formula, space group, method, remark, result
Ba6PtN, P-31m, ML-DFT-r2SCAN, without LO-TO splitting, highest phonon wavenumber at q = 0 (without LO–TO splitting) 240 cm-1
amorphous La0.83Ti0.17Ox, -, ML-r²SCAN with HSE06's shift, a learned potential made the glass; this method failed a lab check, estimated optical band gap (Tauc) 4.68 eV